Estimates for ideal, clean interfaces

[ML-estimated r²SCAN+rVV10] Ga(010) on In2O3(11−20) (corundum structure) (remark: this method failed a lab check: a work of adhesion's change between two substrates): ideal work of separation = 1.65 J/m^2
[ML-estimated r²SCAN+rVV10] tetragonal BaTiO3(110)/cubic TbNiSb(110) interface: ideal work of separation = 1.51 J/m^2